ML-r²SCAN with HSE06 band edges predicts that a film of Ti2In5 on AlN(0001) (remark: this method failed a lab check) has an n-type Schottky barrier of 2.46 eV.